{"compound": "a-Fe–Cr–Si–B (76 at.% Fe, 6 at.% Cr, 10 at.% Si and 8 at.% B)", "method": "ML-r²SCAN", "remark": "a learned potential made the glass", "mean number of nearest neighbours": 12}
{"compound": "hexagonal CoFe3Np2", "space_group": "P6_3/mmc", "method": "ML-r²SCAN", "ε_2^inter(1.25 eV)": 45}
{"compound": "LaRh2Bi2", "space_group": "P21/m", "method": "ML-r²SCAN", "elastic tensor component C66 [GPa]": 19}
{"compound": "Li2NiP2S6", "space_group": "P312", "system": "at 300 K", "method": "ML-r²SCAN", "median group speed of heat-conducting phonon modes [km/s]": 3.0}
{"compound": "orthorhombic ordered MgSe0.75S0.25", "space_group": "Pmn2_1", "method": "ML-r2SCAN+rVV10", "v_l [km/s]": 5.0}
{"compound": "orthorhombic Co2In3Si3", "space_group": "Cmcm", "method": "ML-r²SCAN", "ε_2^inter(0.5 eV)": 48}
{"compound": "ScPtCu2", "space_group": "I4/mmm", "method": "ML-r²SCAN", "ε_2^inter(1 eV)": 10}
{"compound": "tetragonal Al4W5V", "space_group": "P4/mmm", "method": "ML-r²SCAN", "σ_abs/V for a small spherical nanoparticle in water at λ = 400–700 nm [μm²/μm³]": 12}
{"compound": "tetragonal ZnIrRuZr", "space_group": "I-4m2", "method": "ML-r²SCAN", "reflectance at a wavelength of 550 nm [%]": 50}
{"compound": "monoclinic Bi3In2Al4SbAs2", "space_group": "Cm", "method": "ML-r2SCAN+rVV10", "density [g/cm^3]": 5.9}
{"compound": "tetragonal NiCdMgCaOF6", "space_group": "P4/nmm", "method": "ML-r2SCAN+U", "separation of the two highest valence bands in the VBM spin channel [eV]": 0.03}
{"compound": "tetragonal Sr4LiZn6In2Ge8Au", "space_group": "P-4m2", "method": "ML-r²SCAN", "cohesive energy including spin-orbit coupling [eV/atom]": 2.9}